1. Zr<sub>4</sub>C (R-3, rhombohedral), (11-26) slab: ML-r2SCAN work function 3.46 eV